Estimated by a model fitted to DFT

zinc-blende CdTe, W(Cd) diffusing via V(Cd) in charge state +2
functional: ML-estimated r2SCAN
migration barrier: 1.8 eV

YF3 (Pnma), As migration by the interstitial mechanism, orthorhombic, charge +3
functional: surrogate r2SCAN
migration barrier: 1.58 eV

ZnS (F-43m), vacancy-mediated Li diffusion, zinc-blende, on Zn's site, paired with a vacancy of Zn, charge -3
functional: ML-predicted r2SCAN
migration energy: 1.23 eV

SiC (P63mc), Mg migration by the vacancy mechanism, 4H, on Si's site, paired with a vacancy of Si, charge -4
functional: ML-estimated r2SCAN
migration barrier: 3.55 eV

TiO2, +2 state of interstitial Mn, rutile
functional: ML-r2SCAN
energy barrier for diffusion (excluding formation): 1.03 eV

GaAs, O(As) diffusing via V(As), q = -2, zinc-blende
functional: surrogate HSE06
migration barrier: 2.86 eV

Al2O3 (R-3c), Cu migration by the interstitial mechanism, corundum, charge 0
functional: estimated r2SCAN
activation energy for migration: 1.44 eV

BeO (P63mc), migration of interstitial tantalum, wurtzite, charge +1
functional: estimated r2SCAN
migration barrier: 1.76 eV

ZnO (P63mc), N migration by the interstitial mechanism, wurtzite, charge -1
functional: estimated r2SCAN
rate-limiting migration barrier: 1.54 eV

SnO2, +2 state of Hf interstitial, rutile
functional: estimated r2SCAN
long-range migration barrier: 1.89 eV

LaAlO3, As interstitial in charge state +5, rhombohedral
functional: ML-estimated HSE06
rate-limiting migration barrier: 2.9 eV

GaP, Co in interstitial configuration, q = +1, zinc-blende
functional: ML-predicted r2SCAN
migration energy: 0.66 eV

C (Fd-3m), interstitial Nb, q = -1, diamond-cubic
functional: ML-r2SCAN
migration barrier: 4.09 eV

CoSi2, Ba_Si-V_Si pair, fluorite-type
functional: surrogate r2SCAN
kinetic barrier to long-range diffusion: 2.44 eV

SnO (P4/nmm), interstitial C, q = 0, tetragonal
functional: estimated HSE06
migration barrier: 1.48 eV

Sc2O3, Y_int in the +3 charge state, bixbyite
functional: surrogate r2SCAN
migration barrier: 2.08 eV

GeO2, N_int [+1], α-quartz
functional: ML-predicted HSE06
long-range migration barrier: 1.6 eV

zinc-blende InP, interstitially diffusing Au in the +1 charge state
functional: ML-predicted HSE06
hopping barrier for long-range diffusion: 0.58 eV

zinc-blende ZnSe, +2 state of Ge in interstitial configuration
functional: estimated HSE06
migration barrier: 0.93 eV

monoclinic ZrO2, interstitial N, q = -1
functional: ML-predicted HSE06
energy barrier for diffusion (excluding formation): 2.15 eV

Y2O3 (Ia-3), S_O + V_O complex, q = 0, bixbyite
functional: estimated HSE06
energy barrier for diffusion (excluding formation): 2.91 eV

zinc-blende ZnTe, interstitial He atom, q = 0
functional: ML-HSE06
migration barrier: 0.65 eV

BN (P63/mmc), interstitial Cr diffusion, hexagonal, charge 0
functional: ML-estimated HSE06
energy barrier for diffusion (excluding formation): 0.24 eV

HfO2 (Pca21), B_int [+1], polar orthorhombic
functional: ML-r2SCAN
long-range migration barrier: 1.21 eV

MoS2, Ag in interstitial configuration, q = +2, bulk 2H
functional: ML-HSE06
migration barrier: 0.61 eV

β-Ga2O3, interstitial Hf atoms with charge +2
functional: ML-predicted r2SCAN
long-range migration barrier: 1.42 eV

hafnon, HfSiO4, Ge in interstitial configuration in charge state +2
functional: ML-r2SCAN
migration energy: 0.78 eV

Cu2O (Pn-3m), -2 state of interstitially diffusing S, cuprite
functional: ML-predicted r2SCAN
diffusion barrier: 0.37 eV

silicon, Ga(i) carrying total charge -1
functional: surrogate r2SCAN
rate-limiting migration barrier: 0.91 eV

In2O3 (Ia-3), tungsten hopping via vacancies, bixbyite, on In's site, paired with a vacancy of In, charge 0
functional: surrogate r2SCAN
migration enthalpy: 3.24 eV

GaSb (F-43m), Mo on interstitial sites with charge +2, zinc-blende
functional: ML-r2SCAN
long-range migration barrier: 0.99 eV

Si3N4, +2 state of Zn in interstitial configuration, β-phase
functional: estimated r2SCAN
migration energy: 0.04 eV